Machine-learning estimates, not calculations

With ML-estimated r2SCAN+rVV10, we obtain for a film of monoclinic CuAl (001) on antifluorite Rh2P (100) a work of separation of 5.53 J/m².
Calculations on a film of tetragonal CuMnAs (100) on orthorhombic Ru5Si3 (100) with ML-estimated r2SCAN+rVV10 yield a work of separation of 3.29 J/m².
Calculations on Pm-3m SmRh(100) on P6/mmm TaB2(10-12) with ML-estimated r2SCAN+rVV10 yield a work of separation of 4.35 J/m².
With ML-estimated r2SCAN+rVV10, we obtain for a film of fcc Au (111) on body-centered tetragonal In (101) a work of separation of 1.73 J/m².
With ML-estimated r2SCAN+rVV10, we obtain for a film of cubic LaMg (110) on orthorhombic AgCuS (110) (remark: this method failed a lab check: work of separation) a work of separation of 2.18 J/m².
With ML-estimated r2SCAN+rVV10, we obtain for Ni(001) on VSi-ended V3Si(001) (A15 structure) (remark: this method has passed no lab check, and failed one on pairs that react) a work of separation of 4.91 J/m².
With ML-estimated r2SCAN+rVV10, we obtain for a film of bcc Ra (110) on B2 HoRh (100) a work of separation of 2.08 J/m².
With ML-estimated r2SCAN+rVV10, we obtain for a film of cubic TiW (100) [bcc (100)] on MAX-phase Ti2AlN (10-10) a work of separation of 2.27 J/m².